Estimated by a model fitted to DFT

{"formula": "D0a Cu₃Al(001)/hexagonal Nd(0001) stack", "xc": "estimated r2SCAN+rVV10", "interfacial work of separation [J m⁻²]": 2.6}
{"formula": "CsCl-type ErMg(100)/cubic LaMg₂(100) stack", "xc": "estimated r2SCAN+rVV10", "interfacial work of separation [J m⁻²]": 1.9}
{"formula": "cubic NiAl(110)/antiperovskite Ti₃AlC(100) stack", "xc": "estimated r2SCAN+rVV10", "interfacial work of separation [J m⁻²]": 3.1}
{"formula": "Im-3m Cr(110) on P6/mmm YSi2(11-20)", "xc": "estimated r2SCAN+rVV10", "interfacial work of separation [J m⁻²]": 2.9}
{"formula": "orthorhombic YF₃(010)/orthorhombic CaBr₂(010) stack", "xc": "estimated r2SCAN+rVV10", "interfacial work of separation [J m⁻²]": 0.6}
{"formula": "Ccce AuSn4(110) on Pnma Pt2Ge3(100)", "xc": "estimated r2SCAN+rVV10", "interfacial work of separation [J m⁻²]": 2.2}
{"formula": "TiSi₂(010) [Cmcm]/orthorhombic Au₂O₃(100) stack", "xc": "estimated r2SCAN+rVV10", "remark": "this method failed a lab check: work of separation", "interfacial work of separation [J m⁻²]": 5.1}
{"formula": "tetragonal YSi₂(001)/cubic YN(100) stack", "xc": "estimated r2SCAN+rVV10", "remark": "this method failed a lab check: work of separation", "interfacial work of separation [J m⁻²]": 1.5}
{"formula": "α-Th(111)/cubic Ca(111) stack", "xc": "estimated r2SCAN+rVV10", "interfacial work of separation [J m⁻²]": 1.4}
{"formula": "tetragonal Sn(100)/tetragonal CdGeAs₂(101) stack", "xc": "estimated r2SCAN+rVV10", "remark": "this method failed a lab check: work of separation", "interfacial work of separation [J m⁻²]": 0.5}
{"formula": "NaCl-type NdTe(100)/cubic AuZn(110) stack", "xc": "estimated r2SCAN+rVV10", "interfacial work of separation [J m⁻²]": 1.3}
{"formula": "rhombohedral LaCuO₂(01-12)/orthorhombic CaH₂(011) stack", "xc": "estimated r2SCAN+rVV10", "interfacial work of separation [J m⁻²]": 1.2}